Estimates for ideal, clean interfaces

Compound & Functional & Remark & Work of separation [J/m²] \\
\hline
film of trigonal Sb$_2$Te(0001) on cubic BAs(111)B & ML-r2SCAN+rVV10 & this method failed a lab check: work of separation & 0.5 \\
film of hexagonal NbB$_2$(0001) on B2 NdCd(110) & ML-r2SCAN+rVV10 & - & 3.4 \\
film of pyrochlore Bi$_2$Ru$_2$O$_7$(100) on CrB-type NiB(110) & ML-r2SCAN+rVV10 & - & 1.9 \\
film of hexagonal Be(0001) on monoclinic In$_6$S$_7$(001) & ML-r2SCAN+rVV10 & this method failed a lab check: work of separation & 1.1 \\
film of hexagonal PtSn(10$\bar{1}$1) on cubic MgSe(100) & ML-r2SCAN+rVV10 & this method failed a lab check: work of separation & 1 \\
CuZn(110) bonded to rock salt-type VC(001) & ML-r2SCAN+rVV10 & this method has passed no lab check, and failed one on pairs that react & 2.1 \\
Im-3m V(110) on P-3m1 CaI2(0001) & ML-r2SCAN+rVV10 & this method failed a lab check: work of separation & 0.3 \\
film of cubic NaF(100) on rhombohedral RbTbSe$_2$(0001) & ML-r2SCAN+rVV10 & - & 0.2 \\
film of tetragonal Ba$_2$CaWO$_6$(110) on cubic LaP(100) & ML-r2SCAN+rVV10 & - & 1.5 \\
film of orthorhombic BaAg$_2$(121) on NaCl-type InTe(110) & ML-r2SCAN+rVV10 & - & 1.3 \\
film of L12 ThRh$_3$(110) on hexagonal InN(11$\bar{2}$0) & ML-r2SCAN+rVV10 & this method failed a lab check: work of separation & 2.8 \\
film of rhombohedral SrCN$_2$(01$\bar{1}$2) on tetragonal PbTiO$_3$(100) & ML-r2SCAN+rVV10 & - & 1.4 \\
film of orthorhombic Ag$_2$SO$_4$(001) on palmierite-type Ba$_3$V$_2$O$_8$(0001) & ML-r2SCAN+rVV10 & - & 0.6 \\
film of hexagonal PtSb(10$\bar{1}$0) on monoclinic Sr$_2$Ru$_3$O$_{10}$(100) & ML-r2SCAN+rVV10 & - & 1 \\
film of rhombohedral Ti$_8$C$_5$(01$\bar{1}$2) on trigonal Ta$_2$C(10$\bar{1}$0) & ML-r2SCAN+rVV10 & - & 4.4 \\
I4/mcm Co2B(101) on Fm-3m HgF2(110) & ML-r2SCAN+rVV10 & this method failed a lab check: work of separation & 2.4 \\
film of bct In(110) on body-centered cubic Nb(110) & ML-r2SCAN+rVV10 & - & 2.6 \\
film of cubic ScS(100) on palmierite-type Sr$_3$V$_2$O$_8$(01$\bar{1}$2) & ML-r2SCAN+rVV10 & this method failed a lab check: work of separation & 1 \\
I4/mcm Co2B(101) on R-3c AlF3(10-14) & ML-r2SCAN+rVV10 & this method failed a lab check: work of separation & 0.9 \\
Pmmn TaNi3(010) on Fm-3m Pd(100) & ML-r2SCAN+rVV10 & - & 4.7 \\
Cmcm LaRh(010) on F-43m AlSb(100) & ML-r2SCAN+rVV10 & this method failed a lab check: work of separation & 1.6 \\
film of orthorhombic ZrPtGe(100) on tetragonal Co$_2$B(101) & ML-r2SCAN+rVV10 & - & 4.4 \\
P63/mmc Dy(10-10) on P42/mnm TiO2(100) & ML-r2SCAN+rVV10 & this method failed a lab check: work of separation & 2.7 \\
film of rhombohedral CaMgC$_2$O$_6$(10$\bar{1}$4) on rhombohedral RbTbS$_2$(10$\bar{1}$4) & ML-r2SCAN+rVV10 & - & 0.4 \\